Estimates, from a fitted model

# ML-estimated thermal conductivity [W/(m K)]
FeP3 | 18
K3TaSe4 [I-43m] | 0.9
FeBi6S10 | 0.9
CsAgSe | 0.59
SiBiSe3 | 1.0
Ca0.99O3SnZn0.01 | 4.4
Ba3Ga4 | 2.8
LaIn3O6 | 4.3
TbBrO | 3.1
BaFeNd2S5 | 0.9
Hf3ZrInNi10 | 10
GdSbS2O | 1.8
Hf6FeSn2 | 9
KPS2 | 1.8
Sr2TiRuH2O7 | 1.7
LiY0.61Lu0.39F4 [I4_1/a] | 4.4
Si3ZnP4 | 10
Ti3Pt3Sb4 [I-43d] | 3.8
Nb4SnTe4 | 1.3
Be0.02Cd0.98Te | 3.3
KAgS | 1.1
CaBa5Te6 | 2.2
Sm2Sn2S7 | 1.0
YbGe | 14
Nd4AlBiS9 | 0.71
K2CoH4(SiO5)2 [P-1] | 1.7
Ni3Hg2S5 | 3.2
Ca3Ir2O7 | 4.8
PAuSe4 [P-1] | 2.1
K4Zn3Si5P10 | 2.9
CsNbAs2O8 | 2.2
Rb2HgCoCl6 | 0.59